## Hf6BaTe8 (Fm-3m)
ML-r2SCAN+rVV10 results
solar energy absorption of an opaque layer: 58 %

## LaAuTi (P63mc)
ML-r²SCAN results
solar energy absorption of an opaque layer: 41 %

## CaLa2P9 (P4/mmm)
ML-r²SCAN results
solar energy absorption of an opaque layer: 55 %

## SnInLa2 (Imma)
ML-r²SCAN results
solar energy absorption of an opaque layer: 46 %

## ScTa3SiRu4 (P4/mmm)
ML-r²SCAN results
solar energy absorption of an opaque layer: 46 %

## Ga5In3 (Pmm2)
ML-r²SCAN results
solar energy absorption of an opaque layer: 10 %

## InPt12Hf3 (P4/mmm)
ML-r²SCAN results
solar energy absorption of an opaque layer: 44 %

## Mo5Nb6Ge (Immm)
ML-r²SCAN results
solar energy absorption of an opaque layer: 35 %

## Sr2SiSn4MoIr7 (Cmmm)
ML-r²SCAN results
solar energy absorption of an opaque layer: 47 %

## Ir2CrW (Pmm2)
ML-r²SCAN results
solar energy absorption of an opaque layer: 40 %

## Ir2Zr3Sc2 (R3m)
ML-r²SCAN results
solar energy absorption of an opaque layer: 45 %

## Ir3AuCa2Sb4 (Ibam)
ML-r²SCAN results
solar energy absorption of an opaque layer: 46 %